Zr₃Si₄Ge₂Ru₆ (P4̄m2, No. 115) / ML-DFT-LDA / shear modulus G: 87 GPa
Au₂SnTe₃ (Pbam, No. 55) / ML-r2SCAN+rVV10 / shear modulus G: 11.6 GPa
Ti6Te12Pd3Au2 (F-43m) / ML-DFT (r2SCAN) / shear modulus G: 18.7 GPa
Ca₁₁In₃GaAg₁₃Pd₆ (Amm2, No. 38) / ML-DFT (r2SCAN) / shear modulus G: 22.3 GPa